# Machine-learning estimates for possibly hypothetical materials (not simulated directly)

Fr2 K1 Nb1 Se4 (I-42m, No. 121) by ML-r2SCAN+rVV10 => mh* 1.75 m₀
P42/mnm MoO2(100) on Pnma NdBO3(101), fit 3 by ML-r2SCAN+rVV10 with HSE06 band edges (remark: this method failed a lab check; 4f levels left out) => ΦBn 5.10 eV